A fitted model's guesses (not simulated directly).

When Zn3Fe4B12Te22Se3 (space group P1) is calculated with ML-r²SCAN, the thin-film piezo coefficient e31f (max.) is 0.138 C/m².